Properties predicted by machine learning for possibly hypothetical materials (not simulated directly).

VGeSe2S2 in Fmmm, No. 69 by ML-r2SCAN+rVV10 -> hole mass 1.5 m_e
Sr3Mg2O6 in R-3c, No. 167, at a temperature of 300 K by ML-r2SCAN+U -> isotopically pure lattice thermal conductivity 4 W/(m K)
Au24Al7Sb in Imm2, (211) surface by ML-r2SCAN meta-GGA -> surface energy 0.8 J/m²
Hf7TiO16 in F-43m by ML-HSE06 hybrid DFT -> predicted band gap 5.1 eV
HgxMg1−xSe (x = 0.625)/In0.3125Al0.6875As0.875P0.125 heterojunction on CdSe(001) by ML-HSE06+SOC (remark: this method failed a lab check) -> electron barrier from the first layer into the second 1.0 eV
TaSe3(10-2)/Ag2GeS3(100) by ML-r2SCAN+rVV10 with HSE06 band edges (remark: this method failed a lab check) -> electron barrier 0.9 eV
SnI2 in R-3m, No. 166 by ML-r2SCAN+rVV10 (remark: without LO-TO splitting) -> highest zone-center phonon 128 cm⁻¹
LaMg7Ag5 in Imm2, No. 44 by ML-r2SCAN meta-GGA -> mean linear thermal expansion at 300 K 18 ppm/K
Ni2Mn3Ti(PO4)6 in P2, No. 3 by ML-r2SCAN+U -> electron effective mass 2.2 electron masses
amorphous As31S21Se48 by ML-r2SCAN+D3 (remark: a learned potential made the glass) -> formation energy 0.0 eV/atom
La3O4F in R-3m, No. 166, temperature: 300 by ML-r2SCAN meta-GGA -> mean lattice thermal conductivity with one isotope of each element at 300 K by the Boltzmann equation in r2SCAN 3.1 W/(m K)
SrH(OH) in P4/nmm, No. 129 by ML-r2SCAN and HSE06 -> electronic permittivity 3.0